Learned estimates of DFT results for real and hypothetical materials (not calculations)

the Re-Os compound ReOs₃ in P6₃/mmc, no. 194 was studied in ML-r2SCAN meta-GGA, where its shear modulus of elasticity equals 249 GPa. Within ML-r²SCAN with HSE06 band edges, PdCoO2 on GaN(10-10) (remark: this method failed a lab check) is found to have an n-type Schottky barrier of 1.43 eV. Within ML-r2SCAN meta-GGA, Al₃Ba₅Ga₂In₆Mg₉ in C2/m, no. 12 is found to have a formation energy of -0.33 eV atom⁻¹. strontium calcium scandium oxide (SrCaSc₂O₅) in P4/mmm, no. 123 was studied in ML-r2SCAN meta-GGA, where its high-frequency dielectric constant equals 4.06.